Output of a DFT surrogate for real and hypothetical materials (not calculations):

Ba3P2O8 (0001) [R-3m] with a TiGe2 (010) [Fddd] overlayer
functional: ML-r2SCAN+rVV10 with HSE06 band edges
remark: this method failed a lab check
n-type Schottky barrier height: 5.24 eV

NdS2 (100) [P21/c] with a HfTe3 (001) [P21/m] overlayer
functional: ML-r2SCAN+rVV10 with HSE06 band edges
remark: this method failed a lab check; 4f levels left out
n-type Schottky barrier height: 0.23 eV

P63/mmc Zr(10-10) on F-43m SiC(110)
functional: ML-r2SCAN+rVV10 with HSE06 band edges
remark: this method failed a lab check
n-type Schottky barrier height: 0.52 eV

ZnAl2Te4 (100) [I-4] with a W (100) [Im-3m] overlayer
functional: ML-r2SCAN+rVV10 with HSE06 band edges
remark: this method failed a lab check
n-type Schottky barrier height: 1.49 eV

SiO2 (001) [P43212] with a ZrRh3 (110) [Pm-3m] overlayer
functional: ML-r2SCAN+rVV10 with HSE06 band edges
remark: this method failed a lab check
n-type Schottky barrier height: 3.41 eV

Fm-3m Cu(100) on Pnma GeSe(100)
functional: ML-r2SCAN+rVV10 with HSE06 band edges
remark: this method failed a lab check
n-type Schottky barrier height: 0.52 eV

P63/mmc Ti2AlN(0001) on F-43m GaP(110)
functional: ML-r2SCAN+rVV10 with HSE06 band edges
remark: this method failed a lab check
n-type Schottky barrier height: 0.96 eV

Pm-3m PrMg(110) on P-4m2 CdZnTe2(100) [zincblende (110)]
functional: ML-r2SCAN+rVV10 with HSE06 band edges
remark: this method failed a lab check; 4f levels left out
n-type Schottky barrier height: 0.35 eV